Sr<sub>6</sub>LaBi(BO<sub>3</sub>)<sub>6</sub> [R-3] by ML-r2SCAN+U and HSE06 => electronic permittivity 3.15
LaAl<sub>2</sub>AmO<sub>6</sub> [Imm2] by ML-r2SCAN+U => electronic permittivity 4.52
RbYO<sub>2</sub> [R-3m] by ML-HSE06 => electronic permittivity 3.29
Ge<sub>7</sub>SiO<sub>16</sub> [P-1] by ML-r2SCANh => electronic permittivity 3.68
CaAg<sub>2</sub>GeSeS<sub>3</sub> [P1] by ML-HSE06 => electronic permittivity 5.99
WMo<sub>3</sub>Se<sub>8</sub> [P-6m2] by ML-HSE06 => electronic permittivity 12.2
Cs<sub>4</sub>MnCoSn<sub>2</sub>O<sub>8</sub> [Cmcm] by ML-HSE06 => electronic permittivity 3.38
LiSrN [Pnma] by ML-r2SCAN => electronic permittivity by r2SCAN 5.80
NiSr<sub>7</sub>Bi<sub>4</sub>Nb<sub>4</sub>O<sub>24</sub> [P-43m] by ML-PBE0 => electronic permittivity 4.78
ZnZrSe<sub>2</sub>S [P-3m1] by ML-r2SCAN => electronic permittivity by r2SCAN 8.8
NaBeNbInGaO<sub>7</sub> [C2/c] by ML-r2SCAN => electronic permittivity by r2SCAN 3.93
MgPH [C2] by ML-r2SCAN => electronic permittivity 4.98
NaYCr<sub>2</sub>O<sub>8</sub> [Pmmn] by ML-HSE06 => electronic permittivity 3.29
YZn<sub>3</sub>As<sub>3</sub> [P3<sub>1</sub>] by ML-r2SCAN => electronic permittivity by r2SCAN 13.9
Pb<sub>5</sub>O(VO<sub>4</sub>)<sub>6</sub> [R-3] by ML-r2SCAN => electronic permittivity 4.63
GeOS [P21/c] by ML-HSE06 => electronic permittivity 3.73
RaSrZr<sub>2</sub>PbO<sub>8</sub> [P4/mmm] by ML-r2SCANh => electronic permittivity 4.48
Mg<sub>2</sub>Ni<sub>3</sub>O<sub>5</sub> [Immm] by ML-HSE06 => electronic permittivity 4.12
Li3Mg6Al(PO4)6 [R-3c] by ML-HSE06, on the structure from r2SCAN => electronic permittivity in HSE06 2.54
MgHfN<sub>2</sub> [R-3m] by ML-r2SCANh => electronic permittivity 6.67
NiF3 [C2/m] by ML-HSE06 => electronic permittivity 2.98
BaSnSeO6 [P312] by ML-r2SCAN => electronic permittivity 3.34
C<sub>10</sub>H<sub>13</sub>NO [P2<sub>1</sub>] by ML-r2SCAN => electronic permittivity by r2SCAN 2.68
Li6PSe5I [Cc] by ML-HSE06 => electronic permittivity 4.16